Learned estimates of DFT results for materials that may not exist:

When the (31-1) surface of In2S3 [C2/m] is calculated with ML-r²SCAN+rVV10, the ionization potential is 6.4 eV. We ran ML-r²SCAN+rVV10 on Mg5As4 [Cmce] and found that its electron effective mass is 0.4 m_e. When AgMg(110) on top of zinc oxide (11−20) is calculated with ML-r²SCAN+rVV10 with HSE06 band edges, the electron barrier is 0.0 eV. We ran ML-hybrid DFT (HSE06) on La15YFe16O48 [R32] and found that its estimated band gap is 3.4 eV.